Estimates for ideal, clean interfaces

## Im-3m Na(111) on a Fd-3m Mg2GeO4(111) substrate
ML-estimated r²SCAN+rVV10 results
remark: this method failed a lab check: work of separation
work of separation: 2.08 J/m²

## Ca-terminated CaSnO3(010)–Cd(0001) interface
ML-estimated r²SCAN+rVV10 results
remark: this method failed a lab check: a work of adhesion's change between two substrates
work of separation: 0.72 J/m²

## P-3m1 Ni2In3(10-10) on a P4/mbm Ta3B2(111) substrate
ML-estimated r²SCAN+rVV10 results
work of separation: 4.08 J/m²

## Pnma PtGe(101) on a P63/m Si3N4(10-10) substrate
ML-estimated r²SCAN+rVV10 results
remark: this method failed a lab check: work of separation
work of separation: 2.36 J/m²